Estimated by a model fitted to DFT

ML-estimated r2SCAN+rVV10 gives Pnma TiSi(210) on Pm-3m TmIn3(100) a work of interfacial separation of 2.04 J/m².
ML-estimated r2SCAN+rVV10 gives monoclinic TaSb2 (001)/orthorhombic NiSi (111) a work of interfacial separation of 3.16 J/m².
ML-estimated r2SCAN+rVV10 predicts that orthorhombic ScGe2 (021)/monoclinic CuAl (10-1) has a work of interfacial separation of 2.07 J/m².
ML-estimated r2SCAN+rVV10 gives fcc Al (111)/pyrochlore Bi2Ir2O7 (110) a work of interfacial separation of 4.26 J/m².